Estimates, from a fitted model

# ML-estimated thermal conductivity [W/(m K)]; ML-estimated linear thermal expansion coefficient [×10⁻⁶ K⁻¹]; ML-estimated characteristic Debye temperature [K]
P4/nmm KBiSO 1.16, 21.0, 200
cerium cobalt phosphide CeCo4P12 (Im-3, cubic) 13.6, 7.8, 620
RbLuW2S8 1.55, 17.9, 160
CrTlTe2 1.07, 15.0, 160
Fe1.94Zn0.06SiO4 2.88, 8.3, 510
Fe-Pd compound Fe2Pd 63, 12.5, 350
sodium neodymium cadmium phosphide Na2NdCd8P7 1.73, 16.0, 260
Zn0.9969Cd0.0101Te0.945Sb0.049 6.1, 8.2, 230